Machine-learning estimates, not calculations

Within ML-estimated r2SCAN+rVV10, Pa-3 MgSe2(100) on Pn-3m SiC2N4(100) is found to have a W_sep of 0.83 J m⁻².